Machine-learning estimates (not first-principles results)

compound  symmetry  case  method  surface energy [J/m2]
GaSe2  P-1  (010) surface  ML-r2SCAN  0.16
In4As3Te  I-42m  (001) surface  ML-r²SCAN+rVV10  0.46
Y₂Sc₃O₇  C2/m  (101)-oriented surface  ML-r2SCAN  1.34
Ta₂ZnCr  Fm-3m  (100)-oriented surface  ML-r2SCAN  2.46
Ta₄Nb₄BTe₈C₃  P4/mmm  (110)-oriented surface  ML-PBEsol  0.25
Ca2PbCeO6  P-1  (001) surface  ML-r2SCAN  0.94
Fe₂Ir  I4/mmm  (001)-oriented surface  ML-r2SCAN  2.64
SrAg₉Fe₂  I4₁/amd  (411)-oriented surface  ML-r2SCAN  0.98